Output of a DFT surrogate for real and hypothetical materials (not calculations):

ML-r2SCAN run on Ge1 Mg4 Sc3 Zn1(118) surface (space group I4₁/amd, No. 141) finished: work function = 3.55 eV
ML-r2SCAN with HSE06 band edges run on As27 B26 Ga1 (space group I4̄m2, No. 119), B on the Ga site (B(Ga)) (remark: further charges may be stable) finished: transition level above valence band (0/-1) = 1.67 eV
ML-r2SCAN run on Ga7Al (space group Fm-3m) finished: shear modulus = 10.3 GPa
ML-HSE06 run on Al1 Gd7 Se48 W12 (space group R3, No. 146) finished: electronic permittivity = 6.67